These calculated values have been blurred a little, so none is exact

| compound | symmetry | case | theory | remark | result |
|---|---|---|---|---|---|
| monoclinic hafnium oxide | No. 14 | tin–nitrogen defect pair (Sn$_{\mathrm{Hf}}$–N$_{\mathrm{i}}$) | approximate hybrid DFT (HSE06) | - | (0/1-) level relative to the valence band maximum 2.57 eV |
| monoclinic ZrO2 | P21/c | F on O's site next to a vacancy of O | approximate hybrid DFT (HSE06) | - | (1+/0) level relative to the valence band maximum 5.01 eV |
| α-alumina | No. 167 | carbon–copper defect pair (C$_{\mathrm{O}}$–Cu$_{\mathrm{i}}$) | approximate hybrid DFT (HSE06) | C_O–Cu_i(+8) may not be converged; C_O–Cu_i(+7) may not be converged; the host may rearrange around C_O–Cu_i(+7); a level of C_O–Cu_i may be missing | (8+/7+) level relative to the valence band maximum 0.44 eV |
| w-aluminum nitride | - | hafnium–silicon defect pair (Hf$_{\mathrm{Al}}$–Si$_{\mathrm{Al}}$) | approximate hybrid DFT (HSE06) | the host may rearrange around Hf_Al–Si_Al(-2) | (1-/2-) level relative to the valence band maximum 5.29 eV |
| HfSiO4 | I41/amd | Al on Si's site next to Si on Hf's site | approximate hybrid DFT (HSE06) | Al_Si–Si_Hf can rearrange into a lower defect | (0/1-) level relative to the valence band maximum 0.48 eV |
| monoclinic IGZO | No. 10 | aluminum–vacancy defect pair (Al$_{\mathrm{Ga}}$–V$_{\mathrm{Ga}}$), ordered mixed crystal | approximate hybrid DFT (HSE06) | the host may rearrange around Al_Ga–v_Ga(0); Al_Ga–v_Ga can rearrange into a lower defect | (0/2-) level relative to the valence band maximum 2.02 eV |
| beta-silicon nitride | - | phosphorus–phosphorus defect pair (P$_{\mathrm{Si}}$–P$_{\mathrm{Si}}$) | approximate hybrid DFT (HSE06) | some electrons of P_Si–P_Si(-4) may be the host's own; P_Si–P_Si(-4) may not be converged | (2-/4-) level relative to the valence band maximum 5.78 eV |
| monoclinic gallium oxide | - | aluminum–oxygen defect pair (Al$_{\mathrm{Ga}}$–O$_{\mathrm{i}}$) | approximate hybrid DFT (HSE06) | - | (0/2-) level relative to the valence band maximum 3.09 eV |
| cubic diamond (carbon) | - | carbon–carbon defect pair (C$_{\mathrm{i}}$–C$_{\mathrm{i}}$) | approximate hybrid DFT (HSE06) | - | (1+/0) level relative to the valence band maximum -0.01 eV |
| diamond cubic silicon | - | aluminum–sulfur defect pair (Al$_{\mathrm{Si}}$–S$_{\mathrm{Si}}$) | approximate hybrid DFT (HSE06) | - | (1+/0) level relative to the valence band maximum 1.23 eV |
| wurtzite gallium nitride | No. 186 | carbon–tin defect pair (C$_{\mathrm{N}}$–Sn$_{\mathrm{Ga}}$) | approximate hybrid DFT (HSE06) | - | (1+/0) level relative to the valence band maximum -0.1 eV |